Machine-learning estimates (not calculations):

ML-r2SCAN meta-GGA predicts that CaLaFeN2 (Pnma) has a bulk elastic modulus of 95 GPa.
ML-r2SCAN+rVV10 with HSE06 band edges predicts that P63mc InN(11-20) on Cmc21 Sr2Nb2O7(010) has a ΔE_v (InN relative to Sr2Nb2O7) of 2.38 eV.
ML-r2SCAN with HSE06 band edges gives the trivanadium silicide/Ga2AsSb(110) interface (remark: this method failed a lab check) an E_c − E_F at the interface of 0.08 eV.
ML-r2SCAN with HSE06's shift predicts that amorphous Si71Sr22Bi7 oxide (remark: a learned potential made the glass; this method failed a lab check) has an estimated E_Tauc of 5.31 eV.
ML-r2SCAN with HSE06 band edges gives substitutional phosphorus on the sulfur site (P_S) in Ag2BeGeS4 (I-4) (remark: further charges may be stable) an acceptor ionization energy (0/-) of 1.29 eV.
ML-r2SCAN meta-GGA predicts that the (201) surface of Pd5Cu2Si (Pbam) has an E_surf of 1.56 J/m².
ML-r2SCAN meta-GGA predicts that an isolated P solute atom in Sn (I41/amd) has an enthalpy of dissolution of the solute from its elemental form of 0.60 eV.
ML-r2SCAN meta-GGA gives a (20-1) slab of Sb2CaO4 (C2/m) (from the bulk band edges) an ionisation energy of 5.38 eV.
ML-r2SCAN with HSE06 band edges predicts that the palladium monosilicide/c-BN(110) interface (remark: this method failed a lab check) has an E_c − E_F at the interface of 2.60 eV.
ML-r2SCAN+rVV10 predicts that Be2CdHgTe2Se2 (Cm) has a modulus of rigidity of 24.5 GPa.
ML-r2SCAN meta-GGA predicts that the Au2Bi/beryllium telluride (001) interface has an interface energy per unit area of 0.40 J/m².
ML-r2SCAN, quasi-harmonic to first order predicts that HfNi3Ge2 (C2/m) has a r²SCAN orientation-averaged coefficient of linear thermal expansion at 300 K of 10.4 ppm/°C.